Surrogate-model predictions for known or invented materials.

an ML model of the study of a defect (r²SCAN, against HSE06's band edges) gives In substituting for Ge in orthorhombic MgGeO3 (space group Cmcm, orthorhombic) (remark: further charges may be stable) a defect formation energy for a midgap Fermi level, minimized over the allowed atomic chemical potentials of 1.13 eV.
an ML model of the study of a defect (r²SCAN+rVV10, against HSE06's band edges) predicts that a Cs interstitial defect in tetragonal MgBeSn2As4 (space group I-4, tetragonal) (remark: further charges may be stable) has a defect formation energy for a midgap Fermi level, minimized over the allowed atomic chemical potentials of 4.06 eV.
ML-r²SCAN with HSE06 band edges predicts that N substituting for O in orthorhombic Sr2SnO4 (space group Cmce, orthorhombic) (in the growth that favours it most) (remark: further charges may be stable) has a formation energy ΔEf with the Fermi level at the center of the bandgap of 2.57 eV.
ML-r²SCAN+rVV10 with HSE06 band edges gives Te substituting for Sb in monoclinic KSb (space group P2_1/c, monoclinic) (in the growth that favours it most) (remark: further charges may be stable) a formation energy ΔEf with the Fermi level at the center of the bandgap of 1.17 eV.
ML-r²SCAN+rVV10 with HSE06 band edges predicts that the S vacancy in monoclinic LaGeS3 (space group P2_1/c, monoclinic) (in the growth that favours it most) (remark: further charges may be stable) has a formation energy ΔEf with the Fermi level at the center of the bandgap of 0.72 eV.
ML-r²SCAN+rVV10 with HSE06 band edges gives interstitial H in ZnAlSbTe (space group R3m) (in the growth that favours it most) (remark: further charges may be stable) a formation energy ΔEf with the Fermi level at the center of the bandgap of 1.67 eV.
ML-r²SCAN+rVV10 with HSE06 band edges gives a native Sb interstitial in rhombohedral Sb2TeO2 (space group R3m, rhombohedral) (in the growth that favours it most) (remark: further charges may be stable) a formation energy ΔEf with the Fermi level at the center of the bandgap of 2.55 eV.
ML-r²SCAN with HSE06 band edges gives interstitial H in CaCuAs (space group P63/mmc) (in the growth that favours it most) (remark: further charges may be stable) a formation energy ΔEf with the Fermi level at the center of the bandgap of 0.50 eV.
ML-r²SCAN+rVV10 with HSE06 band edges predicts that S on the Zn site in monoclinic Mg2ZnS3 (space group Cc, monoclinic) (in the growth that favours it most) (remark: further charges may be stable) has a formation energy ΔEf with the Fermi level at the center of the bandgap of 2.29 eV.
ML-r²SCAN with HSE06 band edges gives the Be vacancy in monoclinic Be3TeO2 (space group Cc, monoclinic) (in the growth that favours it most) (remark: further charges may be stable) a formation energy ΔEf with the Fermi level at the center of the bandgap of 1.27 eV.
ML-r²SCAN with HSE06 band edges gives a Cl interstitial defect in monoclinic GaAl2P3 (space group Cc, monoclinic) (in the growth that favours it most) (remark: further charges may be stable) a formation energy ΔEf with the Fermi level at the center of the bandgap of 4.06 eV.
an ML model of the study of a defect (r²SCAN+rVV10, against HSE06's band edges) predicts that a H interstitial defect in triclinic Sb8Se9S3 (space group P-1, triclinic) (remark: further charges may be stable) has a defect formation energy for a midgap Fermi level, minimized over the allowed atomic chemical potentials of 0.92 eV.
ML-r²SCAN+rVV10 with HSE06 band edges gives interstitial Cl in BiFeCl4 (space group P4/nnc) (in the growth that favours it most) (remark: further charges may be stable) a formation energy ΔEf with the Fermi level at the center of the bandgap of 0.81 eV.
ML-r²SCAN with HSE06 band edges gives the Ba vacancy in hexagonal Ba6ScBSb2O6 (space group P6_3/mmc, hexagonal) (in the growth that favours it most) (remark: further charges may be stable) a formation energy ΔEf with the Fermi level at the center of the bandgap of 0.64 eV.
ML-r²SCAN+rVV10 with HSE06 band edges gives O on Se's site in Ag2Al2OSe3 (space group C2) (in the growth that favours it most) (remark: further charges may be stable) a formation energy ΔEf with the Fermi level at the center of the bandgap of 1.51 eV.
ML-r²SCAN with HSE06 band edges predicts that interstitial N in NaBa2ReN4 (space group P21/m) (in the growth that favours it most) (remark: further charges may be stable) has a formation energy ΔEf with the Fermi level at the center of the bandgap of 2.43 eV.
ML-r²SCAN with HSE06 band edges gives N substituting for O in monoclinic HfTiO4 (space group P2/c, monoclinic) (in the growth that favours it most) (remark: further charges may be stable) a formation energy ΔEf with the Fermi level at the center of the bandgap of 1.95 eV.
ML-r²SCAN with HSE06 band edges predicts that Se on the Hf site in orthorhombic RbCuHfSeS2 (space group Cmcm, orthorhombic) (in the growth that favours it most) (remark: further charges may be stable) has a formation energy ΔEf with the Fermi level at the center of the bandgap of 1.86 eV.
ML-r²SCAN+rVV10 with HSE06 band edges predicts that the Mg vacancy in monoclinic MgS3 (space group P2_1/m, monoclinic) (in the growth that favours it most) (remark: further charges may be stable) has a formation energy ΔEf with the Fermi level at the center of the bandgap of 0.67 eV.
ML-r²SCAN with HSE06 band edges gives S substituting for F in cubic Rb2PdF6 (space group Fm-3m, cubic) (in the growth that favours it most) (remark: further charges may be stable) a formation energy ΔEf with the Fermi level at the center of the bandgap of 2.29 eV.
an ML model of the study of a defect (r²SCAN, against HSE06's band edges) predicts that Sb on Si's site in Zn2SiO4 (space group Pbca) (remark: further charges may be stable) has a defect formation energy for a midgap Fermi level, minimized over the allowed atomic chemical potentials of 1.04 eV.
an ML model of the study of a defect (r²SCAN+rVV10, against HSE06's band edges, with one trapped carrier's self-interaction removed) predicts that Cl substituting for S in monoclinic Li2ThS3 (space group C2/m, monoclinic) (remark: further charges may be stable) has a defect formation energy for a midgap Fermi level, minimized over the allowed atomic chemical potentials of -0.39 eV.
ML-r²SCAN with HSE06 band edges gives Y on the Ra site in tetragonal Ra3Y2O6 (space group I4/mmm, tetragonal) (in the growth that favours it most) (remark: further charges may be stable) a formation energy ΔEf with the Fermi level at the center of the bandgap of -0.62 eV.
ML-r²SCAN with HSE06 band edges predicts that Co substituting for Ca in tetragonal Ca2GeO4 (space group I4/mmm, tetragonal) (in the growth that favours it most) (remark: further charges may be stable) has a formation energy ΔEf with the Fermi level at the center of the bandgap of 1.33 eV.